FeIr on amorphous HfSiO4 | ML-DFT-r2SCAN (remark: a learned potential made the glass) | unrelaxed work of separation: 1.18 J/m²
Pt3Tl/Al2O3, with 7 O/nm² at the interface | ML-DFT-r2SCAN (remark: a learned potential made the glass) | unrelaxed work of separation: 1.89 J/m²
crystalline MoTiN2 on amorphous HfO2 | ML-DFT-r2SCAN (remark: a learned potential made the glass) | unrelaxed work of separation: 1.99 J/m²
Pd3Cu/HfO2 | ML-DFT-r2SCAN (remark: a learned potential made the glass) | unrelaxed work of separation: 1.36 J/m²
crystalline Ti3AlC4/Al2O3, with 4.5 O/nm² at the interface | ML-DFT-r2SCAN (remark: a learned potential made the glass) | unrelaxed work of separation: 2.87 J/m²
crystalline HfRe/Al2O3, with 4.5 O/nm² at the interface | ML-DFT-r2SCAN (remark: a learned potential made the glass) | unrelaxed work of separation: 3.44 J/m²
Sb3Re/ZrO2 | ML-DFT-r2SCAN (remark: a learned potential made the glass) | unrelaxed work of separation: 0.21 J/m²
largely disordered AgPb/HfO2, with 7 O/nm² at the interface | ML-DFT-r2SCAN (remark: a learned potential made the glass) | unrelaxed work of separation: 2.79 J/m²
crystalline Tc3Ta/HfSiO4, with 7 O/nm² at the interface | ML-DFT-r2SCAN (remark: a learned potential made the glass) | unrelaxed work of separation: 1.45 J/m²
largely disordered AlTi on amorphous HfO2 with 4.5 O/nm² between them | ML-DFT-r2SCAN (remark: a learned potential made the glass) | unrelaxed work of separation: 3.19 J/m²
crystalline NbMoC2/ZrO2 | ML-DFT-r2SCAN (remark: a learned potential made the glass) | unrelaxed work of separation: 1.47 J/m²
MnAu on amorphous SiO2 | ML-DFT-r2SCAN (remark: a learned potential made the glass) | unrelaxed work of separation: 0.18 J/m²
crystalline MoTiC2/Al2O3 | ML-DFT-r2SCAN (remark: a learned potential made the glass) | unrelaxed work of separation: 0.94 J/m²
PtTa/SiO2 | ML-DFT-r2SCAN (remark: a learned potential made the glass) | unrelaxed work of separation: 1.35 J/m²
crystalline W3Cr/Al2O3 | ML-DFT-r2SCAN (remark: a learned potential made the glass) | unrelaxed work of separation: 2.43 J/m²
crystalline SnC/HfSiO4 | ML-DFT-r2SCAN (remark: a learned potential made the glass) | unrelaxed work of separation: 0.80 J/m²
CoFe on amorphous HfO2 | ML-DFT-r2SCAN (remark: a learned potential made the glass) | unrelaxed work of separation: 2.19 J/m²
crystalline Nb3HfC4/HfO2, with 2 O/nm² at the interface | ML-DFT-r2SCAN (remark: a learned potential made the glass) | unrelaxed work of separation: 3.37 J/m²
W3Co/HfSiO4 | ML-DFT-r2SCAN (remark: a learned potential made the glass) | unrelaxed work of separation: 1.80 J/m²
Ti3Y/Al2O3, with 4.5 O/nm² at the interface | ML-DFT-r2SCAN (remark: a learned potential made the glass) | unrelaxed work of separation: 3.18 J/m²
largely disordered Sc3W/HfO2 | ML-DFT-r2SCAN (remark: a learned potential made the glass) | unrelaxed work of separation: 4.45 J/m²
crystalline Os3Nb/Al2O3, with 4.5 O/nm² at the interface | ML-DFT-r2SCAN (remark: a learned potential made the glass) | unrelaxed work of separation: 2.06 J/m²
TiZr/ZrO2 | ML-DFT-r2SCAN (remark: a learned potential made the glass) | unrelaxed work of separation: 4.54 J/m²
crystalline SiMg/HfO2 | ML-DFT-r2SCAN (remark: a learned potential made the glass) | unrelaxed work of separation: 2.57 J/m²
AlSr on amorphous HfO2 with 7 O/nm² between them | ML-DFT-r2SCAN (remark: a learned potential made the glass) | unrelaxed work of separation: 2.85 J/m²
Bi3Zr/Al2O3 | ML-DFT-r2SCAN (remark: a learned potential made the glass) | unrelaxed work of separation: 0.42 J/m²
Cd3Ta on amorphous HfSiO4 with 2 O/nm² between them | ML-DFT-r2SCAN (remark: a learned potential made the glass) | unrelaxed work of separation: 1.12 J/m²
crystalline MoNb/SiO2 | ML-DFT-r2SCAN (remark: a learned potential made the glass) | unrelaxed work of separation: 1.92 J/m²
Re3Tc on amorphous SiO2 | ML-DFT-r2SCAN (remark: a learned potential made the glass) | unrelaxed work of separation: 1.46 J/m²
OsTi/Al2O3 | ML-DFT-r2SCAN (remark: a learned potential made the glass) | unrelaxed work of separation: 3.05 J/m²
largely disordered La3Cr/ZrO2 | ML-DFT-r2SCAN (remark: a learned potential made the glass) | unrelaxed work of separation: 4.21 J/m²
La3Be/Al2O3 | ML-DFT-r2SCAN (remark: a learned potential made the glass) | unrelaxed work of separation: 3.20 J/m²